formula, theory, remark, modulus of elasticity [GPa]
amorphous Ti0.65Si0.35O0.8N0.8, ML-r2SCAN+rVV10, a learned potential made the glass, 152
amorphous B0.49N0.19H0.32 (2.226 g/cm3), ML-r2SCAN+rVV10, a learned potential made the glass, 254
amorphous Ta2O5-HfO2-TiO2-ZrO2 (molar ratio 27.4:44.6:14:14), ML-r2SCAN+rVV10, a learned potential made the glass, 116
amorphous Se61Sb31Ag8, ML-r2SCAN+rVV10, a learned potential made the glass, 21.7
amorphous Ga42Se41As17, ML-r2SCAN+rVV10, a learned potential made the glass, 46.7
amorphous Te0.69Al0.31O0.39N0.97, ML-r2SCAN+rVV10, a learned potential made the glass, 57
amorphous Te32Se25P24Ge19, ML-r2SCAN+rVV10, a learned potential made the glass, 20.4
amorphous Mn70Fe30 oxide, ML-r2SCAN+rVV10, a learned potential made the glass, 57
amorphous ZnO-La2O3-P2O5 (molar ratio 85.7:9.1:5.1), ML-r2SCAN+rVV10, a learned potential made the glass, 81
amorphous Ta2O5-MgO-Nb2O5 (molar ratio 53.2:38.7:8.1), ML-r2SCAN+rVV10, a learned potential made the glass, 96
amorphous Fe45Ni26B18Hf11, ML-r2SCAN meta-GGA, a learned potential made the glass; the modulus is about 15% above a fully relaxed glass's, 148
amorphous HfO2-ZnO (molar ratio 79:21), ML-r2SCAN+rVV10, a learned potential made the glass, 140
amorphous SiO2-Al2O3-Nb2O5 (molar ratio 63:30.1:6.8), ML-r2SCAN+rVV10, a learned potential made the glass, 86
amorphous Al2O3-SrO (molar ratio 72.4:27.6), ML-r2SCAN+rVV10, a learned potential made the glass, 119
amorphous Y2O3-TiO2 (molar ratio 37.9:62.1), ML-r2SCAN+rVV10, a learned potential made the glass, 119
amorphous Ti54Zr34Mg12 oxide, ML-r2SCAN+rVV10, a learned potential made the glass, 129